Estimates, from a fitted model

Columns: ML-estimated elastic stiffness constant C33 [gigapascals]; ML-estimated room-temperature thermal conductivity [W/m·K]; ML-estimated coefficient of thermal expansion [10⁻⁶ K⁻¹]; ML-estimated bulk modulus K [GPa]; ML-estimated Debye temperature θ_D [K]
Fe0.01Os0.99 = 815 100 5.3 409 470
LuAsSe₄ = 75 1.5 13 38.6 190
MgClF = 67 5.9 17 49.7 420
LiC3 = 91 24 23 59 570
Ca(HS)₂ = 25.7 7.1 15 20.8 280
LuNi₂CoB₂ = 336 25 10 203 480
MgGaBi₅ = 68 8 17 38.7 120
Nb₀.₉Ti₀.₁B₁.₉₇ [#191] = 423 78 7.2 286 880
Re5Si3 [I4/mcm] = 495 13 7.9 283 350
Dy₀.₁Hf₀.₉ = 164 15 7.0 96 230
Sm₂FePtO₆ = 273 3.1 8 186 370
BiS = 42.8 0.9 16 40.1 170
Se₀.₉S₀.₁ = 74 1.1 31 14.8 150
CrOF = 222 8 10 126 560
YFe₂B₂Si = 279 9 10 163 580
Mo₅PC₂ = 453 19 7.0 307 520